Approximate values: calculated results with some random noise added.

Going by approximate HSE06, the transition level above valence band (+1/0) for the P–P complex (P(Si)–P(Si)) in zinc-blende Si0.5Ge0.5 (an ordered alloy) (remark: P_Si–P_Si(0) can rearrange into a lower defect; P_Si–P_Si can rearrange into a lower defect; at or just beyond a band edge in HSE06) should be 1.6 eV.
Approximate HSE06 predicts the binding energy (positive if they attract) (between neutral defects) for Mg on Si's site next to P on C's site in 4H-SiC (P63mc) to be about 2.92 eV.
If you need the transition level below conduction band (0/-3) for the vacancy–N complex (V(Ga)–N(O)) in indium gallium zinc oxide (InGaZnO4) (P2/m, an ordered alloy) (remark: the host may rearrange around N_O–v_Ga(0)), approximate HSE06 gives 0.24 eV.
The approximate HSE06 migration barrier (within the (0 0 1) plane) for Co hopping between interstitial positions in yttrium oxide fluoride (YOF) (R-3m, rhombohedral, q = +1, unpaired electrons: 2) (remark: In r2SCAN the search met a form with two or more host atoms on other elements' sites, 1.6 eV under the path's top) is about 2.21 eV.
With exchange and correlation described by approximate r2SCAN+rVV10 with HSE06 band edges, the hole barrier from the lower sheet into the upper for monolayer HfS2 stacked on monolayer HfSe2 (remark: this method failed a lab check: barrier for holes) is 0.8 eV.
The approximate HSE06 number for the binding energy (positive if they attract) (between neutral defects) of Hf on La's site next to Zr on La's site in hexagonal La2O3 (P-3m1) (remark: a level of Hf_La(0) may be missing; a level of Zr_La(0) may be missing) is 0.87 eV.
With exchange and correlation described by approximate r2SCAN+rVV10 with HSE06 band edges, the conduction offset (film less substrate) for the cubic GaAs (110)/orthorhombic Sb2S3 (100) heterointerface is about 0.80 eV.
Evaluating the transition level below conduction band (+1/-1) for the Y–Si complex (Y(Al)–Si(Al)) in sapphire (aluminum(III) oxide) with approximate HSE06 gives about 1.7 eV.
Approximate r2SCAN | a Σ11(113) grain boundary in Mo with vacancies at both the loose site and the tight site | segregation energy per defect | about -3.1 eV
For P in Pd at 400 K, the free energy of segregation to grain boundaries expected from approximate r2SCAN is -1.27 eV.
For a hexagonal Cr2AlC (0001)/ferroelectric orthorhombic HfO2 (210) stack (remark: this method failed a lab check: a barrier's change between two metals on one substrate), the approximate r2SCAN+rVV10 with HSE06 band edges electron barrier is about 1.86 eV.
